Predictions of a model fitted to DFT

When P-4m2 Ga2AsP(100) [zincblende (110)] on P42/nmc HfO2(001) is calculated with ML-r²SCAN+rVV10 with HSE06 band edges, the VBO (Ga2AsP − HfO2) is 4.01 eV.